Predictions of a model fitted to DFT for materials that may not exist (not simulated directly).

When Zn2Os3O8 [P63mc] is calculated with ML-r²SCAN+U, the electron effective mass for density of states calculations is 7 mₑ.

When monoclinic CaSO₂ [P2₁/m] is calculated with ML-r²SCAN+U, the electron effective mass for density of states calculations is 1.8 mₑ.

When Ag2GeHfCl8 [P-1] is calculated with ML-r²SCAN+rVV10, the electron effective mass for density of states calculations is 4 mₑ.

When rhombohedral TlRb₃I₄ [R-3m] is calculated with ML-r²SCAN+rVV10, the electron effective mass for density of states calculations is 1.0 mₑ.

We ran ML-r²SCAN+rVV10 on rhombohedral Ge₂As₃Au₃S₄O₁₂ [R3] and found that its electron effective mass for density of states calculations is 0.7 mₑ.

When orthorhombic NaGeON [Pca2₁] is calculated with ML-r2SCAN meta-GGA, the electron effective mass for density of states calculations is 0.4 mₑ.

We ran ML-r2SCAN meta-GGA on Li4Mg2ZnTe3O13 [P-1] and found that its electron effective mass for density of states calculations is 0.9 mₑ.

When triclinic C₁₇H₂₁BrAg [P-1] is calculated with ML-r²SCAN+rVV10, the electron effective mass for density of states calculations is 6 mₑ.

We ran ML-r2SCAN meta-GGA on orthorhombic PuInK₂F₈ [Pmmm] and found that its electron effective mass for density of states calculations is 8 mₑ.

When monoclinic Cs₂V₂P₂Au₂S₄O₂₅ [C2/m] is calculated with ML-r2SCAN meta-GGA, the electron effective mass for density of states calculations is 9 mₑ.

We ran ML-r2SCAN meta-GGA on orthorhombic CuBa₂Li₇N₄ [Imm2] and found that its electron effective mass for density of states calculations is 0.9 mₑ.

When cubic GdCsO₃ [Pm-3m] is calculated with ML-r²SCAN+U, the electron effective mass for density of states calculations is 2.4 mₑ.

When triclinic K₂RbCsOBr₂ [P1] is calculated with ML-r²SCAN+rVV10, the electron effective mass for density of states calculations is 0.4 mₑ.

When triclinic Ga₈Si₇CO₂₈ [P1] is calculated with ML-r2SCAN meta-GGA, the electron effective mass for density of states calculations is 0.5 mₑ.

When triclinic C₁₆H₁₄CuN₆S₄ [P-1] is calculated with ML-r²SCAN+rVV10, the electron effective mass for density of states calculations is 11 mₑ.

When Gd2Mo4O15 [P-1] is calculated with ML-r2SCAN meta-GGA, the electron effective mass for density of states calculations is 8 mₑ.